crystal & space group & functional & remark & result \\
\hline
trigonal MgZn2P2 & P-3m1, trigonal & ML-DFT (r2SCAN) & - & wavenumber of the most intense infrared band 230 1/cm \\
cubic Zr6Co7Cu16 & Fm-3m, cubic & ML-DFT (r2SCAN) & probably metallic, and in good metals electrons carry most of the heat & κph,min 1.09 W/(m·K) \\
monoclinic CaMn6GaSe8S4 & Cm, monoclinic & ML-DFT (r2SCAN) & - & transverse elastic wave velocity vt 2.00 km s⁻¹ \\
trigonal YIn3C2Te2 & P3m1, trigonal & ML-DFT (r2SCAN) & - & bulk modulus of elasticity 67 GPa \\